Crystal & Symmetry & System & Method & Remark & Result \\
\hline
Tl(0001) on TaB(111) (CrB structure) & - & - & ML-r2SCAN+rVV10 & this method failed a lab check & ideal work of separation (W_sep) 1.7 J/m2 \\
MoRbCsS4 & Fdd2, #43 & - & ML-DFT-HSE06 & - & predicted band-gap energy 2.5 eV \\
amorphous Se41S59 & - & - & ML-r2SCAN+rVV10 & a learned potential made the glass & E 11 GPa \\
Ni2Rh6FeY3 & R-3m, #166 & - & ML-DFT-r2SCAN & - & intraband plasma frequency 3.2 eV \\
ZnSeO3 & P21/c & - & ML-DFT-HSE06 & - & high-frequency dielectric constant ε_∞ 3.2 \\
I-42d SiO2(110) on P-43m Cu3NbS4(110) & - & - & ML-r2SCAN+rVV10 & this method failed a lab check & separation work 1.2 J/m2 \\
SnMnO3 & R-3, #148 & - & ML-PBEsol+U & - & high-frequency dielectric constant ε_∞ 4.5 \\
a-Ga-Y-O (cation ratio Ga:Y = 77:23) & - & - & ML-DFT-r2SCAN & a learned potential made the glass & ε_s 13 \\
AgCu7In8S16 & I-4 & (121) surface & ML-DFT-r2SCAN & - & ionization potential 5.2 eV \\
TlOsO3 & R-3 & - & ML-DFT-PBEsol & - & high-frequency dielectric constant ε_∞ 11 \\
CaH2 & Pnma, #62 & temp. 300 K & ML-DFT-r2SCAN & - & lattice thermal conductivity without isotope scattering 13 W/m·K \\
V6SeTl & Pm-3, #200 & - & ML-DFT-r2SCAN & - & intraband plasma frequency 2.1 eV \\
PbK2O2 & P2_12_12_1, #19 & - & ML-DFT-r2SCAN & - & static ε_r 8 \\
NbP4 & P-1, #2 & - & ML-DFT-r2SCAN & without LO-TO splitting & maximum zone-center phonon frequency (no LO-TO splitting) 494 cm⁻¹ \\
Ti2AlN on diamond(111) & - & - & ML-r2SCAN with HSE06 band edges & this method failed a lab check & φ_Bn 4.2 eV \\
InNi2LiS4 & Pc, #7 & temperature: 300 & ML-DFT-r2SCAN & - & isotopically pure average lattice thermal conductivity at 300 K (r2SCAN, BTE) 7 W/m·K \\